PdAs₂S₄ (C2/c, No. 15) / ML-r2SCAN, of the electrons alone, at long wavelengths / optical anisotropy Δn: 0.656
(CH6N3)(BF4) (R3m) / ML-r2SCAN+rVV10 / hole mass parallel to the c-axis: 4.6 m_0